Estimates, from a fitted model

# ML-estimated formation enthalpy [eV/atom]; ML-estimated Young's modulus E [GPa]; ML-estimated thermal conductivity λ [W/(m K)]; ML-estimated hardness [gigapascals]
AgPdF5 (C2/c) = -1.32 33.0 1.3 2.26
NaBiF4 (Cmcm, #63) = -2.60 61 1.1 1.43
RbFeBr4 = -1.17 13.6 1.0 0.67
PrAl2Ge2 = -0.55 94 28 3.97
Zr2Ge = -0.84 214 28 9.5
Mn5.85Ba0.15N5.4 = -0.43 245 17 9.7
SrTaN2 = -1.50 314 13 16.6
Li8PbS6 (Pmn21) = -1.25 53 1.8 1.69